Estimated by a model fitted to DFT

## CaMg2N2(0001) covered by CrSb(0001)
estimated r2SCAN+rVV10 results
remark: this method failed a lab check: work of separation
separation work: 1.6 J m⁻²

## La(111)/BeO(10−10) interface
estimated r2SCAN+rVV10 results
remark: this method failed a lab check: a work of adhesion's change between two substrates
ideal work of separation (W_sep): 0.8 J m⁻²